Estimates for ideal, clean interfaces

According to ML-estimated r2SCAN+rVV10, a NiAl(110)/KH(100) junction (remark: this method failed a lab check: work of separation) has a work of separation of 0.49 J m-2.
According to ML-estimated r2SCAN+rVV10, Fm-3m Pd(111) on R-3m GeSb2Te4(0001) (remark: this method failed a lab check: work of separation) has a work of separation of 1.76 J m-2.
According to ML-estimated r2SCAN+rVV10, a Zr5Al3C(10-10)/hexagonal La(0001) junction has a work of separation of 2.43 J m-2.
According to ML-estimated r2SCAN+rVV10, an InGaP2(100) [zincblende (110)]/PbI2(0001) junction has a work of separation of 0.21 J m-2.
At the ML-estimated r2SCAN+rVV10 level, a FePd(101)/MgTa2O6(101) junction (remark: this method failed a lab check: work of separation) shows a work of separation of 1.08 J m-2.
At the ML-estimated r2SCAN+rVV10 level, a Cr2AlC(0001)/Mo3Te4(11-20) junction shows a work of separation of 2.29 J m-2.
At the ML-estimated r2SCAN+rVV10 level, TiAl(101) on top of KBr(110) (rock salt type) (remark: this method failed a lab check: a work of adhesion's change between two substrates) shows a work of separation of 0.43 J m-2.
According to ML-estimated r2SCAN+rVV10, an InTe(111)/MgAu(111) junction has a work of separation of 1.35 J m-2.
According to ML-estimated r2SCAN+rVV10, a NaI(110)/Ca2PI(10-14) junction has a work of separation of 0.36 J m-2.
At the ML-estimated r2SCAN+rVV10 level, I41/amd Sn(101) on Fm-3m Cu(111) shows a work of separation of 2.09 J m-2.
According to ML-estimated r2SCAN+rVV10, a PtIn2(111)/MgF2(100) junction (remark: this method failed a lab check: work of separation) has a work of separation of 0.28 J m-2.
At the ML-estimated r2SCAN+rVV10 level, a TaN(10-11) (P-6m2)/Pt2Si(101) junction shows a work of separation of 3.71 J m-2.